These calculated values have been blurred a little, so none is exact

approximate HSE06 gives the S-S pair (SO–SO) in baddeleyite-type HfO2 (remark: S_O–S_O(+6) may not be converged; the host may rearrange around S_O–S_O(+6); a level of S_O–S_O may be missing) an E_bind for S(O)^•• + S(O)^•••• ⇌ (S(O)–S(O))^•••••• (positive if bound) of -0.25 eV.
approximate HSE06 predicts that a defect pair of vanadium incorporated on the Si sublattice and a native C interstitial in 4H-CSi has an E_bind for vanadium(Si)′ + C(i)^× ⇌ (vanadium(Si)–C(i))′ (positive if bound) of 2.02 eV.